Surrogate-model predictions

RbF(100) with a NdHg(100) overlayer | estimated r2SCAN+rVV10 (remark: this method failed a lab check: work of separation) | ideal work of separation 0.83 J/m2
Pnma FeB(110) on P63cm GdInO3(10-10) | estimated r2SCAN+rVV10 (remark: this method failed a lab check: work of separation) | ideal work of separation 1.73 J/m2
RuGa<sub>2</sub>(001) with a RuB<sub>2</sub>(100) overlayer | estimated r2SCAN+rVV10 (remark: this method failed a lab check: work of separation) | ideal work of separation 3.76 J/m2
MgI<sub>2</sub>(0001) with a Cu<sub>2</sub>ZnSiTe<sub>4</sub>(110) overlayer | estimated r2SCAN+rVV10 | ideal work of separation 0.14 J/m2